According to ML-r²SCAN, La2WO6 [Immm] has an estimated direct band gap with SOC of 3.36 eV. At the ML-r2SCAN+rVV10 level, Rb2Pt intermetallic [Pn-3m] shows an estimated direct band gap with SOC of 1.43 eV. According to ML-r2SCAN+rVV10, Mg4NSbTe [Cmcm] has an estimated direct band gap with SOC of 1.36 eV. At the ML-HSE06 level, Al2Se6Si [C2/c] shows an estimated direct band gap with SOC of 2.74 eV. At the ML-GW (G0W0 from r2SCAN) level, NiSnF6 [R-3] shows an estimated direct band gap with SOC of 6.91 eV. At the ML-r2SCAN+rVV10 level, C10H13AuO5Se [P-1] shows an estimated direct band gap with SOC of 3.20 eV. At the ML-r²SCAN level, KTa(AsO4)2 [C2/m] shows an estimated direct band gap with SOC of 3.61 eV. According to ML-HSE06, AgMg2GaTe4 [I-42m] has an estimated direct band gap with SOC of 2.03 eV.